These calculated values have been blurred a little, so none is exact

When silicon substituting for carbon paired with an oxygen interstitial in 4H-SiC (P63mc) is calculated with approximate HSE06, the +2/0 level, VBM-referenced is 1.27 eV. When interstitial O in the first coordination shell of the Si-on-Y substitution in cubic Y2O3 (Ia-3) is calculated with approximate HSE06, the binding energy associated with Si_Y(+1) + O_i(0) → Si_Y–O_i(+1) is 0.99 eV. We ran approximate HSE06 on the Zn-on-Ga substitution and N occupying one O site on neighbouring sites in β-Ga2O3 (C2/m) and found that its fixed-charge binding energy (q = -1) is 0.32 eV. When an O atom occupying a P site paired with Se replacing a P atom in zinc-blende InP is calculated with approximate HSE06, the complex binding energy with E_F at mid-gap is -0.22 eV. When Ni_i [+2] in MgO (rock-salt, unpaired electrons: 2) is calculated with approximate r2SCAN, the migration barrier (in all three dimensions) is 0.45 eV. When Sb_i, q = +3 in ZnSe (zinc-blende) is calculated with approximate HSE06, the migration energy (in all three dimensions) is 0.52 eV. When a N_O substitution beside a Hf_Al substitution in θ-Al2O3 is calculated with approximate HSE06, the E(-1/-2) − E_VBM is 6.3 eV. We ran approximate HSE06 on substitutional La on the Zr site paired with Mg on the Hf sublattice at nearest-neighbour distance in HfZrO4 (Pc) (an ordered alloy) and found that its binding energy (positive if they attract) (La_Zr(-1) + Mg_Hf(-2) → La_Zr–Mg_Hf(-3)) is -0.09 eV. We ran approximate HSE06 on a nearest-neighbor pair of a N vacancy and Be in place of one B atom in bulk hexagonal BN and found that its charge-conserving binding energy for Be_B(-1) + v_N(+1) → Be_B–v_N(0) is 2.77 eV. We ran approximate HSE06 on a vacancy on the W site paired with a missing W atom in 2H-WS2 (P63/mmc) (remark: v_W–v_W(-3) may not be converged; v_W(-3) may not be converged) and found that its binding energy for E_F pinned at the conduction band's bottom is 0.4 eV. When the F_O-F_i complex in α-quartz SiO2 is calculated with approximate HSE06 (remark: the host may rearrange around F_O(0); F_i can rearrange into a lower defect), the neutral complex dissociation energy is 6.24 eV. When a complex of a single Nb atom replacing Mo and the P-on-S substitution at nearest-neighbour separation in bulk 2H-MoS2 is calculated with approximate HSE06, the binding energy with pair and constituents neutral is 0.29 eV. When P on the Ge site paired with P at a Ge site in germanium is calculated with approximate HSE06, the binding energy (positive if they attract) (Fermi level at the conduction band's bottom) is 0.22 eV. When the 0 state of interstitial Co in BeO (wurtzite, unpaired electrons: 1) is calculated with approximate r2SCAN, the migration barrier (within the (0 0 1) plane) is 0.72 eV. We ran approximate r2SCAN on the +3 state of W in interstitial configuration in GeO2 (P42/mnm) (rutile, unpaired electrons: 1) and found that its kinetic barrier to long-range diffusion (along [0 0 1]) is 2.6 eV. We ran approximate HSE06 on a complex of germanium at a zirconium site and a Ge_Zr substitution in monoclinic ZrO2 and found that its +1/0 level relative to the VBM is 0.65 eV. When the nearest-neighbour configuration of the Sn-on-Hf substitution and the La-on-Hf substitution in monoclinic HfO2 is calculated with approximate HSE06 (remark: the host may rearrange around La_Hf–Sn_Hf(+1)), the +2/+1 level relative to the VBM is -0.1 eV. When the 1NN complex of Nb occupying one W site with P substituting for Se in bulk 2H-WSe2 is calculated with approximate HSE06, the -1/-2 transition level relative to the CBM (downward) is 1.07 eV. We ran approximate HSE06 on Ag_int in the +1 charge state in TiO2 (rutile) and found that its rate-limiting migration barrier (along [0 0 1]) is 0.41 eV. When zinc on the copper site beside magnesium on the copper site in cuprite (Cu2O) is calculated with approximate HSE06 (remark: the host may rearrange around Mg_Cu–Zn_Cu(+1)), the ε(+2/+1) − E_V is 1.32 eV. We ran approximate HSE06 on Cl_S with a neighbouring V_S in the +1 charge state in ZnS (zinc-blende) and found that its migration barrier (in all three dimensions) is 3.11 eV. When a complex of the Ge monovacancy and B substituting for Ge at nearest-neighbour separation in SiGe, ordered as zinc blende (the real alloy is random) is calculated with approximate HSE06 (remark: B_Ge–v_Ge(+1) can rearrange into a lower defect; B_Ge–v_Ge(0) can rearrange into a lower defect; at or just beyond a band edge in HSE06), the location of ε(+1/0) above the valence band edge is 0.2 eV. When La substituting for Hf paired with the H_i defect at nearest-neighbour distance in HfSiO4 (I41/amd) is calculated with approximate HSE06, the binding energy (positive if they attract) (La_Hf(+1) + H_i(+1) → La_Hf–H_i(+2)) is 0.34 eV. When a complex of calcium in place of one gallium atom and a scandium atom occupying a gallium site in wurtzite GaN (P63mc) is calculated with approximate HSE06, the binding energy (positive if they attract) (between neutral defects) is 0.07 eV. When the In_Zn substitutional defect in the first coordination shell of Ag substituting for Zn in wurtzite ZnO (P63mc) is calculated with approximate HSE06, the complex binding energy for total charge +1 is 0.17 eV. When Al on In's site next to Mo on In's site in bixbyite In2O3 is calculated with approximate HSE06, the pair binding energy at total charge +2 is -0.25 eV. When W_i^+2 in CaF2 (fluorite-type) is calculated with approximate r2SCAN (remark: 4 of the search's elastic bands or relaxations gave no result, which could hide a lower path; r2SCAN's barrier changed by -0.58 eV from the smaller supercell to the larger, so it may not be converged in the cell's size; The program warned of excitonic_instability at the lowest form or on the highest hop, so an electronic state may not be the lowest; At the highest saddle the closed shell isn't the lowest electronic state), the energy barrier for diffusion (excluding formation) (in all three dimensions) is 3.73 eV. We ran approximate r2SCAN on the +4 state of interstitial W in InGaZnO4 (P2/m) (ordered crystalline) (remark: In r2SCAN a form with the displaced host atom further from the guest, or the host further rearranged, lies up to 0.8 eV below the lowest compact form) and found that its migration barrier (along [0 1 0]) is 0.99 eV. When a complex of Hf on the Al site and a missing Al atom in wurtzite AlN (P63mc) is calculated with approximate HSE06, the transition level above valence band (0/-1) is 2.62 eV. We ran approximate HSE06 on a nearest-neighbor pair of C substituting for Si and substitutional B on the Si sublattice in silicon and found that its pair binding energy for a Fermi level at the conduction band's bottom is -0.95 eV. When the S_As-Zn_Ga complex in zinc-blende GaAs (F-43m) is calculated with approximate HSE06, the binding energy (positive if they attract) (S_As(+1) + Zn_Ga(-1) → S_As–Zn_Ga(0)) is 0.78 eV. We ran approximate HSE06 on a Zn_Ga substitution paired with an extra, interstitial hydrogen atom in zinc-blende GaSb and found that its binding energy (positive if they attract) (Fermi level at mid-gap) is 0.6 eV.